Surrogate-model predictions

compound & space group & case & functional & remark & result \\
\hline
hafnon, HfSiO4 & - & Ge replacing a Hf atom next to Re substituting for Si & estimated HSE06 & - & energy lowering upon pairing, Ge_Hf(0) + Re_Si(+2) → Ge_Hf–Re_Si(+2) 0.37 eV \\
monoclinic HfO2 & P21/c & Y_Hf-N_i pair & ML-HSE06 & - & E_B (neutral) 2.6 eV \\
β-Ga2O3 & - & P on O's site next to Re on Ga's site & ML-predicted HSE06 & - & stabilization energy of the pair in P_O(-1) + Re_Ga(0) → P_O–Re_Ga(-1) 0.52 eV \\
wurtzite ZnO & - & nearest-neighbor pair of Te substituting for O and an Ag atom occupying a Zn site & surrogate HSE06 & - & binding energy for all-neutral constituents 0.77 eV \\
CuAu-type InGaAs2 & - & nearest-neighbour configuration of S on the As sublattice and substitutional Zr on the Ga site, an ordered alloy & ML-HSE06 & - & neutral binding energy 0.02 eV \\
zinc-blende GaSb & - & O on Sb's site next to interstitial Fe & ML-estimated HSE06 & shallow levels aren't counted & ε(+1/0) measured down from the conduction band edge 0.56 eV \\
α-Al2O3 & - & substitutional Nb on the Al site next to a single La atom replacing Al & ML-HSE06 & shallow levels aren't counted & transition level above valence band (-1/-2) 7.58 eV \\
m-ZrO2 & - & N_O-Na_Zr complex & ML-predicted HSE06 & - & fixed-charge binding energy (q = +4) 3 eV \\